ML-DFT-HSE06 predicts that amorphous 93.6SiO$_2$-4.8Sc$_2$O$_3$-1.6Ta$_2$O$_5$ (mol%) (remark: a learned potential made the glass) has an estimated bandgap with tail states of 5.93 eV. ML-DFT-r2SCAN predicts that amorphous Sr50As28Al22 oxide (remark: a learned potential made the glass) has an estimated bandgap with tail states of 3.71 eV. ML-DFT-HSE06 gives amorphous Si₃₃.₂Ti₂.₁O₅₃.₁N₁₁.₇ (remark: a learned potential made the glass) an estimated bandgap with tail states of 3.60 eV. ML-DFT-r2SCAN predicts that amorphous Sr₁₈.₂Al₁₂Ge₁₁.₂O₅₈.₆ (remark: a learned potential made the glass) has an estimated bandgap with tail states of 3.77 eV. ML-DFT-r2SCAN predicts that amorphous Al₂₂.₄Si₁₇.₆O₄₂.₆N₁₇.₄ (remark: a learned potential made the glass) has an estimated bandgap with tail states of 3.47 eV. ML-DFT-r2SCAN gives amorphous Mg₃₉.₈Al₈.₂O₅₂ (remark: a learned potential made the glass) an estimated bandgap with tail states of 3.38 eV. ML-DFT-r2SCAN gives amorphous Si₁₃.₁Al₁₂.₇Y₁₁.₆O₆₂.₆ (remark: a learned potential made the glass) an estimated bandgap with tail states of 4.54 eV. ML-DFT-r2SCAN gives amorphous Si₂₇Y₉Sc₃.₁O₃₈.₄N₂₂.₅ (remark: a learned potential made the glass) an estimated bandgap with tail states of 3.42 eV.